These calculated values have been blurred a little, so none is exact

Crystal, Space group, Case, Theory, Remark, Result
monoclinic hafnium oxide, No. 14, W substituting for Hf next to Sc substituting for Hf (WHf–ScHf), approximate hybrid DFT (HSE06), -, binding energy (positive if they attract) (Sc_Hf(-1) + W_Hf(+2) → Sc_Hf–W_Hf(+1)) 0.93 eV
wurtzite aluminum nitride, No. 186, vacancy on the Al sublattice (VAl), approximate hybrid DFT (HSE06), v_Al can rearrange into a lower defect, transition level above valence band (0/-1) 2.22 eV
corundum (alumina), -, Ti substituting for Al next to Ge substituting for Al (TiAl–GeAl), approximate hybrid DFT (HSE06), some electrons of Ge_Al(-3) may be the host's own, binding energy (positive if they attract) (Ge_Al(-3) + Ti_Al(-1) → Ge_Al–Ti_Al(-4)) -0.3 eV
diamond cubic silicon, No. 227, Cu interstitial next to Ga on a lattice site (Cu_i–Ga_Si), approximate hybrid DFT (HSE06), -, binding energy (positive if they attract) (Fermi level at mid-gap) 0.56 eV